Estimates from a network trained on simulations for materials that may not exist:

ML-r2SCAN with HSE06 band edges predicts that a nitrogen-on-oxygen substitution (N_O) in Al2MoO6 (P42/mnm) (remark: further charges may be stable) has a (0/−) charge transition level above the VBM of 1.12 eV.
ML-r2SCAN+rVV10 with HSE06 band edges gives a niobium-on-cobalt substitution (Nb_Co) in CoZn3Se4 (P-4m2) (remark: further charges may be stable) a (0/−) charge transition level above the VBM of 2.31 eV.
ML-r2SCAN with HSE06 band edges gives O vacancy in CaSb2O6 (P-31m) (remark: further charges may be stable) a (0/−) charge transition level above the VBM of 4.55 eV.
ML-HSE06 gives C on Rb's site in CsRbK4P2 (R-3m) (remark: further charges may be stable) a (0/−) charge transition level above the VBM of 1.22 eV.
ML-DD-RSH-CAM predicts that Li on Ca's site in CaSnN2 (I41/amd) (remark: further charges may be stable) has a (0/−) charge transition level above the VBM of 0.28 eV.
ML-r2SCAN with HSE06 band edges gives a magnesium-on-aluminum substitution (Mg_Al) in GaAl3N4 (Pmn21) (remark: further charges may be stable) a (0/−) charge transition level above the VBM of 0.87 eV.
ML-HSE06 gives a nitrogen-on-osmium antisite (N_Os) in MgOsN2 (Pna21) (remark: further charges may be stable) a (0/−) charge transition level above the VBM of 0.89 eV.
ML-HSE06 predicts that an iron-on-lithium substitution (Fe_Li) in LiCd2InS4 (I-42m) (remark: further charges may be stable) has a (0/−) charge transition level above the VBM of 3.17 eV.
ML-r2SCAN with HSE06 band edges gives Ir on Ge's site in Ge7Si9 (Pm) (remark: further charges may be stable) a (0/−) charge transition level above the VBM of 0.61 eV.
ML-r2SCAN with HSE06 band edges gives a sulfur-on-oxygen substitution (S_O) in Ag2SeO3 (silver selenite) (P21/c) (remark: further charges may be stable) a (0/−) charge transition level above the VBM of 2.63 eV.
ML-r2SCAN with HSE06 band edges gives an oxygen interstitial (O_i) in Rb4PbO4 (P-1) (remark: further charges may be stable) a (0/−) charge transition level above the VBM of 2.14 eV.
ML-HSE06 gives a molybdenum-on-nitrogen substitution (Mo_N) in InBN2 (Pmc21) (remark: further charges may be stable) a (0/−) charge transition level above the VBM of 2.03 eV.
ML-HSE06 predicts that a vacant lutetium site (Va_Lu) in CsLuS2 (R-3m) (remark: further charges may be stable) has a (0/−) charge transition level above the VBM of 0.92 eV.
ML-r2SCAN with HSE06 band edges predicts that a lithium-on-beryllium substitution (Li_Be) in MgBeTe2 (I-42d) (remark: further charges may be stable) has a (0/−) charge transition level above the VBM of 0.39 eV.
ML-DD-RSH-CAM gives a vacant hydrogen site (Va_H) in CsKMgH2F2 (P-3m1) (remark: further charges may be stable) a (0/−) charge transition level above the VBM of 5.88 eV.
ML-r2SCAN+rVV10 with HSE06 band edges predicts that a vacant sodium site (Va_Na) in Na4P2Se6 (Cmce) (remark: further charges may be stable) has a (0/−) charge transition level above the VBM of 0.61 eV.